ML estimates:

formula & space group & system & method & work function [eV] \\
\hline
Be1 Sb1 & P6_3/mmc, hexagonal & (11-23) surface & ML-r²SCAN & 4.67 \\
Bi2 Li1 & C2/m, monoclinic & (100) surface & ML-r²SCAN & 3.82 \\
Rh1 Si2 & Fd-3m, cubic & (210) surface & ML-r²SCAN & 4.76 \\
Sr4Al5 & I4/mmm & (001) surface & ML-r²SCAN & 2.52 \\
La4 Rh1 Zn1 & F-43m, cubic & (100) surface & ML-r²SCAN & 2.74 \\
Cu1 Mg1 Sc2 & P4mm, tetragonal & (110) surface & ML-r²SCAN & 3.57 \\
Cs1 N5 Zr4 & R-3m, rhombohedral & (10-11) surface & ML-r2SCAN+rVV10 & 2.34 \\
Fe1 N2 Ti4 & Cmcm, orthorhombic & (001) surface & ML-r²SCAN & 3.64 \\
N1 V2 & I4/m, tetragonal & (103) surface & ML-r²SCAN & 3.62 \\
Ho5 S4 V1 & Immm, orthorhombic & (110) surface & ML-r²SCAN & 2.69 \\
PaAu2 & P6/mmm & (10-11) surface & ML-r2SCAN+rVV10 & 3.82 \\
Be1 N2 Ta3 Te2 Zr3 & Cmcm, orthorhombic & (130) surface & ML-r²SCAN & 3.67 \\
Mo1 Nb1 S8 W2 & Pmm2, orthorhombic & (111) surface & ML-r2SCAN+rVV10 & 5.49 \\
H1 Sc2 Sn1 & P6_3/mmc, hexagonal & (10-11) surface & ML-GGA-PBEsol & 3.67 \\
Mn1 Pb1 Pd2 & Fm-3m, cubic & (331) surface & ML-r²SCAN & 4.23 \\
Cu4 La10 Te11 & P-3m1, trigonal & (0001) surface & ML-r2SCAN+rVV10 & 4.60 \\